Estimated by a model fitted to DFT

Calculations on Zr on the Zn site next to interstitial N in zinc-blende ZnSe with ML-HSE06 yield a Fermi-level-dependent binding energy at mid-gap of 1.48 eV.